ML estimates (not calculations).

calcium beryllium selenide Ca2BeSe3 (space group No. 76) by ML-hybrid DFT (HSE06) → electronic permittivity 5.24
AgCa2(HPO4)(H2PO4)3·2H2O (space group P1) by ML-hybrid DFT (HSE06) → electronic permittivity 2.46
S1 Se3 Sn4 (space group No. 6) by ML-DFT (r2SCAN) → electronic permittivity by r2SCAN 14.7
magnesium molybdenum oxide Mg3Mo2O9 (space group No. 194) by ML-r2SCAN+U → electronic permittivity 2.85